| compound | symmetry | case | functional | remark | E(1+/0) - E_VBM [eV] |
|---|---|---|---|---|---|
| KTm2Cu3Se5 | Cmcm | substitutional magnesium impurity at the copper site | ML-r2SCAN with HSE06 band edges | further charges may be stable; 4f levels left out | 1.99 |